Estimated by a model fitted to DFT

1. HfIr3(100) grown on Cu6Sn5(001): estimated r2SCAN+rVV10 interfacial work of separation 3.85 J/m²
2. iron(100) grown on AlInAs2(100) [zincblende (110)]: estimated r2SCAN+rVV10 (remark: this method failed a lab check: work of separation) interfacial work of separation 2.53 J/m²
3. P6222 NbSi2(10-11) on Pm-3m NdHg(100): estimated r2SCAN+rVV10 interfacial work of separation 3.13 J/m²
4. bismuth oxychloride (001) with a palladium(111) overlayer: estimated r2SCAN+rVV10 (remark: this method failed a lab check: a work of adhesion's change between two substrates) interfacial work of separation 0.6 J/m²
5. barium stannate (110) grown on germanium(100): estimated r2SCAN+rVV10 interfacial work of separation 1.56 J/m²
6. tin monoxide (001) grown on iron diselenide (101): estimated r2SCAN+rVV10 interfacial work of separation 0.33 J/m²
7. CuAu3(111) grown on Co2MnSi(110): estimated r2SCAN+rVV10 interfacial work of separation 2.92 J/m²
8. Cmcm VB(010) on I4/mmm SrGa4(112): estimated r2SCAN+rVV10 interfacial work of separation 3.25 J/m²
9. Re-terminated rhenium diboride (0001) with a strontium(001) overlayer: estimated r2SCAN+rVV10 (remark: this method has passed no lab check, and failed one on pairs that react) interfacial work of separation 1.91 J/m²
10. Fm-3m VH2(111) on Pm-3n Mo3Si(100): estimated r2SCAN+rVV10 interfacial work of separation 2.98 J/m²
11. PrMg(110) grown on magnesium(0001): estimated r2SCAN+rVV10 interfacial work of separation 1.5 J/m²
12. P213 CoSi(100) on P63/mmc AuSn(10-11): estimated r2SCAN+rVV10 interfacial work of separation 2.01 J/m²
13. diamond-type carbon(001) with a hafnium(0001) overlayer: estimated r2SCAN+rVV10 (remark: this method failed its lab check) interfacial work of separation 4.61 J/m²
14. platinum(100) grown on NaInSe2(10-14): estimated r2SCAN+rVV10 (remark: this method failed a lab check: work of separation) interfacial work of separation 1.76 J/m²
15. tetragonal molybdenum dioxide (100) grown on zirconium trialuminide (001): estimated r2SCAN+rVV10 interfacial work of separation 2.44 J/m²
16. rock salt-type tantalum nitride (001) with a vanadium(110) overlayer: estimated r2SCAN+rVV10 (remark: this method has passed no lab check, and failed one on pairs that react) interfacial work of separation 3.94 J/m²